A fitted model's guesses (not calculations)

With ML-r2SCAN, we obtain for Cu3MnSe2O2 in C2 a spin polarisation of the current of 79 %.